Surrogate-model predictions

ML-predicted r²SCAN+rVV10 run on RhTe(10-10) on top of BiOBr(001) (remark: this method failed a lab check: work of separation) finished: work of separation = 0.24 J/m^2
ML-predicted r²SCAN+rVV10 run on LaMg(100) on top of Bi(0001) finished: work of separation = 1.92 J/m^2
ML-predicted r²SCAN+rVV10 run on R-3 Mo3Te4(11-20) on Fm-3m MnO(100) (remark: this method failed a lab check: work of separation) finished: work of separation = 0.54 J/m^2
ML-predicted r²SCAN+rVV10 run on Mo3B2(110) on top of TmTl(110) finished: work of separation = 3.37 J/m^2
ML-predicted r²SCAN+rVV10 run on Cmcm ZrGe2(001) on F-43m BN(110) (remark: this method failed a lab check: work of separation) finished: work of separation = 1.14 J/m^2
ML-predicted r²SCAN+rVV10 run on V(110) on top of Rb2PtS2(013) (remark: this method failed a lab check: work of separation) finished: work of separation = 2.04 J/m^2
ML-predicted r²SCAN+rVV10 run on Pd3Sn(100) on top of Te(10-10) (remark: this method failed a lab check: work of separation) finished: work of separation = 2.2 J/m^2
ML-predicted r²SCAN+rVV10 run on Be(10-11) on top of MnAl(001) finished: work of separation = 3.7 J/m^2
ML-predicted r²SCAN+rVV10 run on TiW(111) [bcc (111)] on top of Sc2C(0001) finished: work of separation = 3.03 J/m^2
ML-predicted r²SCAN+rVV10 run on TiO(20-1) on top of PbTe(100) (remark: this method failed a lab check: work of separation) finished: work of separation = 1.18 J/m^2
ML-predicted r²SCAN+rVV10 run on TbTe(100) on top of PdCu3(110) finished: work of separation = 2 J/m^2
ML-predicted r²SCAN+rVV10 run on ScGe2(010) on top of W2B(211) finished: work of separation = 3.7 J/m^2